Approximate values: calculated results with some random noise added.

For a H–Ca defect pair (H_i–Ca_La) in rhombohedral LaAlO3, we find the approximate HSE06 binding energy (positive if they attract) (Fermi level at the conduction band's bottom) to be 0.0 eV.
The binding energy (positive if they attract) (Fermi level at the host's own trapped hole's level) for Zr on Y's site next to interstitial O in cubic Y2O3 (Ia-3), according to approximate HSE06, is about -0.62 eV.
Property: binding energy (positive if they attract) (La_Al(+1) + H_i(+1) → La_Al–H_i(+2)); system: a H–La defect pair (H_i–La_Al) in corundum (Al2O3); approximate r2SCAN value: about 0.0 eV.
For Ba on Hf's site next to Nb on Hf's site in monoclinic HfO2 (P21/c), we find the approximate r2SCAN binding energy (positive if they attract) (Ba_Hf(-2) + Nb_Hf(0) → Ba_Hf–Nb_Hf(-2)) to be 0.07 eV.
We report the approximate r2SCAN binding energy (positive if they attract) (v_Se(0) + v_Zn(-2) → v_Se–v_Zn(-2)) for a zinc–selenium divacancy (V_Zn–V_Se) in ZnSe as about 0.98 eV.
For Mg on C's site next to Si on C's site in C (Fd-3m), the binding energy (positive if they attract) (Mg_C(-2) + Si_C(0) → Mg_C–Si_C(-2)) expected from approximate HSE06 is about -1.70 eV.
Note that the approximate HSE06 binding energy (positive if they attract) (Fermi level at the conduction band's bottom) for a Ge–Al defect pair (Ge_Y–Al_Y) in cubic Y2O3 (remark: some electrons of Al_Y–Ge_Y(-5) may be the host's own; Al_Y–Ge_Y(-5) may not be converged; some electrons of Ge_Y(-3) may be the host's own) is about 0.76 eV.
Entry for a Li–Ge defect pair (Li_Al–Ge_Al) in AlN: approximate PBE0 binding energy (positive if they attract) (Ge_Al(+1) + Li_Al(-2) → Ge_Al–Li_Al(-1)) = 1.1 eV.
